Estimates for ideal, clean interfaces

## YCo₅(0001) (P6/mmm)/Au(100) (Fm-3m) interface
surrogate r²SCAN+rVV10 results
work of separation W_sep: 3.3 J/m2